compound	space group	system	method	remark	result
R-3c NdAlO3 (11-20)/F-43m BeS (100) heterointerface	-	-	ML-r2SCAN+rVV10 with HSE06 band edges	4f levels left out	valence band lineup (film measured from the substrate) -2.36 eV
amorphous Sn48In36Ga16 oxide	-	-	ML-r2SCAN+rVV10	a learned potential made the glass	elastic modulus (E) 120 GPa
TiPb2O4	C2/m	-	ML-r²SCAN	-	formation energy -2.13 eV per atom
Rh (001)–LaAlO3 (11−20) (rhombohedral perovskite structure) interface	-	-	ML-r2SCAN+rVV10 with HSE06 band edges	-	Schottky barrier to the conduction band 2.04 eV
Ga2EuAs2O7	R32	point defect V_As	ML-HSE	further charges may be stable	E(0/-) - E_VBM 1.10 eV
a-Hf–Zr–Al–La–O (14.2 at.% Hf, 13.1 at.% Zr, 5.2 at.% Al, 2.1 at.% La and 65.5 at.% O)	-	-	ML-r2SCAN+rVV10	a learned potential made the glass	per-atom formation energy -3.65 eV per atom
crystalline HfMoC2/HfO2	-	-	ML-r²SCAN	a learned potential made the glass; this method failed a lab check	effective work function 4.15 eV
Be3SeS2(110)	Cmc21	-	ML-r2SCAN+rVV10	-	ionization energy 6.70 eV